{"formula": "51.6HfO2·38.5BaO·9.9Nb2O5 glass", "xc": "ML-r2SCAN with HSE06's shift", "remark": "a learned potential made the glass; this method failed a lab check", "estimated Eg (Tauc) [eV]": 4.85}
{"formula": "In16Te33Se51 glass", "xc": "ML-r2SCAN with HSE06's shift", "remark": "a learned potential made the glass; this method failed a lab check", "estimated Eg (Tauc) [eV]": 0.83}
{"formula": "Ge16Te36Se48 glass", "xc": "ML-r2SCAN with HSE06's shift", "remark": "a learned potential made the glass; this method failed a lab check", "estimated Eg (Tauc) [eV]": 1.02}
{"formula": "50ZrO2·38.9SiO2·11.1La2O3 glass", "xc": "ML-r2SCAN with HSE06's shift", "remark": "a learned potential made the glass; this method failed a lab check", "estimated Eg (Tauc) [eV]": 5.54}
{"formula": "Si0.7Y0.3O1.715N0.09 glass", "xc": "ML-r2SCAN with HSE06's shift", "remark": "a learned potential made the glass; this method failed a lab check", "estimated Eg (Tauc) [eV]": 6.00}
{"formula": "amorphous Si69Ca31 oxynitride with 23% N", "xc": "ML-r2SCAN with HSE06's shift", "remark": "a learned potential made the glass; this method failed a lab check", "estimated Eg (Tauc) [eV]": 5.59}
{"formula": "amorphous Sb54Nb46 oxide", "xc": "ML-r2SCAN with HSE06's shift", "remark": "a learned potential made the glass; this method failed a lab check", "estimated Eg (Tauc) [eV]": 3.89}
{"formula": "54.9HfO2·22Al2O3·23.2MgO glass", "xc": "ML-r2SCAN with HSE06's shift", "remark": "a learned potential made the glass; this method failed a lab check", "estimated Eg (Tauc) [eV]": 5.72}
{"formula": "Ge21Te53S26 glass", "xc": "ML-r2SCAN with HSE06's shift", "remark": "a learned potential made the glass; this method failed a lab check", "estimated Eg (Tauc) [eV]": 0.82}
{"formula": "24.2La2O3·32.3SiO2·24.8HfO2·18.6SrO glass", "xc": "ML-r2SCAN with HSE06's shift", "remark": "a learned potential made the glass; this method failed a lab check", "estimated Eg (Tauc) [eV]": 5.73}
{"formula": "Ga25As28S47 glass", "xc": "ML-r2SCAN with HSE06's shift", "remark": "a learned potential made the glass; this method failed a lab check", "estimated Eg (Tauc) [eV]": 1.70}
{"formula": "Ge33Te27Se40 glass", "xc": "ML-r2SCAN with HSE06's shift", "remark": "a learned potential made the glass; this method failed a lab check", "estimated Eg (Tauc) [eV]": 0.93}
{"formula": "57.1SiO2·22.1B2O3·20.7Al2O3 glass", "xc": "ML-r2SCAN with HSE06's shift", "remark": "a learned potential made the glass; this method failed a lab check", "estimated Eg (Tauc) [eV]": 7.01}
{"formula": "59TeO2·27ZnO·14HfO2 glass", "xc": "ML-r2SCAN with HSE06's shift", "remark": "a learned potential made the glass; this method failed a lab check", "estimated Eg (Tauc) [eV]": 3.79}
{"formula": "Hf0.76Mg0.19B0.05O0.801N0.656 glass", "xc": "ML-r2SCAN with HSE06's shift", "remark": "a learned potential made the glass; this method failed a lab check", "estimated Eg (Tauc) [eV]": 3.43}
{"formula": "amorphous Hf80Lu20 oxynitride with 9% N", "xc": "ML-r2SCAN with HSE06's shift", "remark": "a learned potential made the glass; this method failed a lab check", "estimated Eg (Tauc) [eV]": 4.39}